Estimated by a model fitted to DFT

{"formula": "bixbyite Sc2O3", "case": "diffusion of interstitial sulfur, 2- charge state", "xc": "estimated r2SCAN meta-GGA", "migration barrier [eV]": 1.9}
{"formula": "bixbyite In2O3", "sg": "Ia-3", "case": "Be on In's site next to N on O's site", "xc": "estimated HSE06 hybrid DFT", "complex binding energy for (Be_In-N_O)^•••• formed from Be_In^× + N_O^•••• (energy released on pairing) [eV]": 2.97}
{"formula": "β-Ga2O3", "case": "Vac_Ga-mediated Na_Ga diffusion, 5- charge state", "xc": "surrogate r2SCAN meta-GGA", "migration barrier [eV]": 2.01}
{"formula": "tetragonal SrTiO3", "case": "diffusion of interstitial germanium, 2+ charge state", "xc": "ML-predicted HSE06 hybrid DFT", "migration barrier [eV]": 1.02}
{"formula": "θ-Al2O3", "case": "diffusion of interstitial arsenic, 1+ charge state", "xc": "ML-estimated r2SCAN meta-GGA", "migration barrier [eV]": 0.5}
{"formula": "wurtzite GaN", "case": "hafnium–gallium complex (Hf_Ga–Ga_i)", "xc": "ML-estimated HSE06 hybrid DFT", "complex binding energy for (Hf_Ga-Ga_i)^•• formed from Hf_Ga^• + Ga_i^• (energy released on pairing) [eV]": -0.09}
{"formula": "beta-SiC", "case": "sulfur–oxygen complex (S_Si–O_i)", "xc": "surrogate HSE06 hybrid DFT", "complex binding energy for (S_Si-O_i)^× formed from S_Si^× + O_i^× (energy released on pairing) [eV]": 0.88}
{"formula": "sphalerite ZnSe", "case": "rhenium–manganese complex (Re_Zn–Mn_i)", "xc": "ML-HSE06 hybrid DFT", "remark": "shallow levels aren't counted", "(2+/1+) thermodynamic transition level above the valence band edge [eV]": 1.16}
{"formula": "anatase TiO2", "case": "diffusion of interstitial chromium, 6+ charge state", "xc": "estimated HSE06 hybrid DFT", "migration barrier [eV]": 1.82}
{"formula": "cubic CeO2", "case": "cobalt–fluorine complex (Co_i–F_i)", "xc": "ML-estimated HSE06 hybrid DFT", "remark": "shallow levels aren't counted", "(0/1-) thermodynamic transition level above the valence band edge [eV]": 3.32}
{"formula": "sinoite (Si2N2O)", "case": "silver–beryllium complex (Ag_Si–Be_i)", "xc": "ML-estimated HSE06 hybrid DFT", "remark": "shallow levels aren't counted", "(1+/0) thermodynamic transition level above the valence band edge [eV]": 1.71}
{"formula": "ZnTe", "sg": "F-43m", "case": "vanadium migration by the interstitial mechanism, zinc-blende, charge 0", "xc": "ML-r2SCAN meta-GGA", "migration barrier [eV]": 1.05}
{"formula": "diamond cubic Si", "sg": "Fd-3m, cubic", "case": "tungsten–zinc complex (W_Si–Zn_Si)", "xc": "ML-estimated HSE06 hybrid DFT", "complex binding energy for (W_Si-Zn_Si)^× formed from W_Si^• + Zn_Si′ (energy released on pairing) [eV]": 2.34}
{"formula": "MgO", "sg": "Fm-3m", "case": "Cd on Mg's site next to interstitial O", "xc": "ML-HSE06 hybrid DFT", "remark": "shallow levels aren't counted", "(2+/1+) thermodynamic transition level above the valence band edge [eV]": 0.37}
{"formula": "wurtzite AlN", "sg": "P63mc", "case": "Ge on Al's site next to Te on N's site", "xc": "estimated HSE06 hybrid DFT", "complex binding energy for neutral defects (energy released on pairing) [eV]": 2.6}
{"formula": "zinc-blende Si0.5Ge0.5", "case": "phosphorus–scandium complex (P_Si–Sc_Si), ordered arrangement of the alloy atoms", "xc": "surrogate HSE06 hybrid DFT", "complex binding energy for neutral defects (energy released on pairing) [eV]": 1.46}
{"formula": "monoclinic ordered Hf0.5Zr0.5O2", "sg": "Pc, monoclinic", "case": "aluminum–cobalt complex (Al_Hf–Co_i), ordered arrangement of the alloy atoms", "xc": "ML-HSE06 hybrid DFT", "remark": "shallow levels aren't counted", "(0/1-) thermodynamic transition level above the valence band edge [eV]": 4.41}
{"formula": "NiSi", "sg": "Pnma", "case": "H migration by the interstitial mechanism, orthorhombic", "xc": "ML-r2SCAN meta-GGA", "migration barrier [eV]": 0.53}
{"formula": "InGaZnO4", "sg": "P2/m", "case": "I on O's site next to interstitial H, an ordered alloy", "xc": "estimated HSE06 hybrid DFT", "complex binding energy for neutral defects (energy released on pairing) [eV]": -0.18}
{"formula": "zinc-blende CdTe", "sg": "F-43m, cubic", "case": "lithium–nitrogen complex (Li_i–N_i)", "xc": "ML-predicted HSE06 hybrid DFT", "complex binding energy for neutral defects (energy released on pairing) [eV]": 1.61}
{"formula": "diamond-cubic Ge", "sg": "Fd-3m", "case": "Sn on Ge's site next to Ti on Ge's site", "xc": "ML-predicted HSE06 hybrid DFT", "complex binding energy for neutral defects (energy released on pairing) [eV]": 0.03}
{"formula": "tetragonal SnO", "case": "diffusion of interstitial palladium, neutral charge state", "xc": "ML-estimated r2SCAN meta-GGA", "migration barrier [eV]": 0.7}
{"formula": "rutile SnO2", "case": "diffusion of interstitial carbon, 2+ charge state", "xc": "ML-HSE06 hybrid DFT", "migration barrier [eV]": 1.39}
{"formula": "α-quartz SiO2", "sg": "P3221", "case": "interstitial F next to interstitial N", "xc": "ML-predicted HSE06 hybrid DFT", "complex binding energy for (F_i-N_i)′′ formed from F_i′ + N_i′ (energy released on pairing) [eV]": -0.5}